These calculated values have been blurred a little, so none is exact.

Our approximate r²SCAN estimate of the barrier to long-range migration in three dimensions for migration of the Mo interstitial in ZnS (F4̄3m, zinc-blende, q = 0) (remark: At the highest saddle the closed shell isn't the lowest electronic state; If the spin changes on the way, to 4 unpaired electrons, the barrier in r2SCAN could be as low as 0.73 eV; If the spin changes on the way, to 4 unpaired electrons, the barrier in HSE06 could be as low as 0.77 eV; If the spin changes on the way, to 2 unpaired electrons, the barrier in r2SCAN in the smaller cell could be as low as 1.20 eV) is 1.88 eV.
Estimated work of separation (WoS) for CuInS₂ (110) with a HfW₂ (110) overlayer (remark: this method failed a lab check: work of separation) (approximate r2SCAN+rVV10): about 3.61 J/m².
As for As substituting for Si in plane 2 (site 1, 4 Si neighbors) at the a-Ti₀.₅₀Si₀.₅₀/Si interface, sample 1, the bulk-to-site segregation energy with approximate r2SCAN (VASP, relaxed) comes out at -0.90 eV.
The approximate HSE functional places the dopant segregation energy (interface minus Si bulk) for In in place of Ge or Si at the interface of Si0.75Ge0.25 on Si(110) (1.19×10¹⁴ per cm²) (remark: the alloy is an ordered stand-in) at about -0.16 eV.
With exchange and correlation described by approximate r²SCAN, the W_sep (unrelaxed) for a BiNi gate electrode on a-ZrO₂ (remark: a learned potential made the glass) is about 0.1 J/m².
Approximate r2SCAN+rVV10 predicts the Wad (unrelaxed) for PdSe₂ monolayer in contact with ZrC (100) (remark: the sheet didn't stay whole) to be about 0.9 J/m².
Checked the approximate r²SCAN E_mig within the (0 0 1) plane for H migration by the interstitial mechanism in SiC (P63mc, 4H, charge +1) and got 0.16 eV.
Checked the approximate r²SCAN energy required to form a vacancy for migration of the Zr_W–V_W pair in W (Im3̄m, bcc) and got 3.49 eV.
At the approximate r2SCAN+rVV10 with HSE06 band edges level, the barrier height for holes going from HfSeS to ZrNCl for the ZrNCl/HfSeS vdW heterojunction (remark: this method failed a lab check: barrier for holes) is about 0.98 eV.
